Machine-learning estimates, not calculations

[surrogate HSE06] zinc-blende GaAs, Ti on Ga's site next to interstitial Li: stabilization energy of the pair in Ti_Ga(0) + Li_i(+1) → Ti_Ga–Li_i(+1) = 0.05 eV
[ML-estimated HSE06] monoclinic HfO2, Ta occupying one Hf site as a nearest neighbour of a single Si atom replacing O: association energy for Si_O(0) + Ta_Hf(+1) → Si_O–Ta_Hf(+1) = 0.7 eV
[ML-estimated HSE06] rhombohedral LaAlO3, nearest-neighbour pair of one S atom in place of a host O atom and the Al monovacancy: binding energy (positive if they attract) (S_O(+2) + v_Al(0) → S_O–v_Al(+2)) = 5.41 eV
[ML-HSE06] alpha-quartz SiO2 (P3221), Sn on the Si site paired with a K_i interstitial: binding energy (positive if they attract) (Fermi level at the conduction band's bottom) = 1.86 eV
[ML-estimated HSE06] zinc-blende InP, complex of Zn occupying one In site and Al substituting for In at nearest-neighbour separation: binding energy of the pair in charge state -1 = -0.03 eV
[surrogate HSE06] Hf0.5Zr0.5O2 in hafnia's polar orthorhombic form, with Hf and Zr in alternate (001) planes, C_Zr-Sr_Hf complex: pair binding energy (C_Zr(+1) + Sr_Hf(0) → C_Zr–Sr_Hf(+1)) = 1.78 eV
[surrogate HSE06] wurtzite GaN (P63mc), La-on-Ga substitution as a nearest neighbour of the Ge-on-Ga substitution: energy released by the reaction Ge_Ga(+1) + La_Ga(0) → Ge_Ga–La_Ga(+1) = 0.11 eV
[ML-estimated HSE06] m-ZrO2, Be_Zr-Te_O pair: binding energy (Fermi level at the host's own trapped hole's level) = 3.91 eV
[ML-estimated HSE06] bixbyite Sc2O3, calcium at a scandium site next to a copper interstitial: binding energy evaluated at mid-gap = 0.42 eV
[surrogate HSE06] tetragonal SrTiO3 (I4/mcm), complex of La substituting for Sr and a single Li atom replacing Ti at nearest-neighbour separation: pair binding energy for a Fermi level at the host's own trapped hole's level = 0.01 eV
[surrogate HSE06] α-Al2O3, Fe_Al substitution paired with Sc substituting for Al: energy released by the reaction Fe_Al(+1) + Sc_Al(0) → Fe_Al–Sc_Al(+1) = 0.25 eV
[ML-estimated HSE06] diamond cubic Si, extra, interstitial Na atom beside an extra, interstitial F atom: pair binding energy for a Fermi level at the valence band's top = -0.15 eV
[surrogate HSE06] monoclinic Ga2O3, single B atom replacing Ga as a nearest neighbour of Si occupying one O site: complex binding energy, B_Ga(0) + Si_O(-2) → B_Ga–Si_O(-2) = 0.97 eV
[ML-HSE06] bixbyite In2O3, nearest-neighbor pair of titanium in place of one indium atom and nitrogen in place of one oxygen atom: stabilization energy of the pair in N_O(+2) + Ti_In(+1) → N_O–Ti_In(+3) = -0.14 eV
[ML-predicted HSE06] rutile SnO2, Ge_Sn-V_Sn pair: stabilization energy of the pair in Ge_Sn(0) + v_Sn(-1) → Ge_Sn–v_Sn(-1) = 0.57 eV
[surrogate HSE06] ceria (CeO2) (Fm-3m), Sc substituting for Ce as a nearest neighbour of a single Li atom replacing Ce: binding energy for Li_Ce(-1) + Sc_Ce(-1) → Li_Ce–Sc_Ce(-2) = 0.56 eV
[ML-estimated HSE06] 4H-SiC, nearest-neighbour pair of Bi occupying one C site and C occupying one Si site: charge-neutral pair binding energy = 2.13 eV
[surrogate HSE06] β-Si3N4, complex of Zn substituting for Si and a Si vacancy: pair binding energy at total charge -2 = 0.55 eV
[surrogate HSE06] cubic Y2O3 (Ia-3), Ge on Y's site next to Li on Y's site: binding energy for Ge_Y(-1) + Li_Y(-2) → Ge_Y–Li_Y(-3) = -0.11 eV
[ML-predicted HSE06] zinc-blende CdTe, nearest-neighbor pair of a Na_Cd substitution and boron on the cadmium site: binding energy (positive if they attract) (Fermi level at the valence band's top) = 0.46 eV
[ML-estimated HSE06] bulk 2H-MoS2, In on the Mo site beside In on the Mo site: pair binding energy at total charge -3 = -0.65 eV
[ML-estimated HSE06] cubic BAs, barium replacing a boron atom paired with rhenium substituting for boron: binding energy for Ba_B(-1) + Re_B(+1) → Ba_B–Re_B(0) = 0.6 eV
[ML-HSE06] wurtzite BeO (P63mc), I at a site normally held by O and Ta occupying one Be site on neighbouring sites: energy released by the reaction I_O(-1) + Ta_Be(-1) → I_O–Ta_Be(-2) = 2.19 eV
[estimated HSE06] CaF2 (Fm-3m), single Ca vacancy next to substitutional Sc on the Ca site: binding energy (positive if they attract) (between neutral defects) = 7.11 eV
[estimated HSE06] hexagonal La2O3, substitutional Na on the La site and Ti occupying one La site on neighbouring sites: charge-conserving binding energy for Na_La(0) + Ti_La(+1) → Na_La–Ti_La(+1) = 0.58 eV
[ML-predicted HSE06] 2H-WS2 (P63/mmc), one Be atom in place of a host W atom next to In on the W sublattice: equilibrium binding energy at the conduction band's bottom = -1.66 eV
[estimated HSE06] zincite (ZnO), yttrium atom occupying a zinc site beside lithium at a zinc site: E_B (neutral) = 3.01 eV
[ML-estimated HSE06] InGaZnO4 (P2/m), extra H atom between lattice sites immediately neighbouring Sn at a site normally held by In, an ordered alloy: binding energy at E_F = the valence band's top = -0.39 eV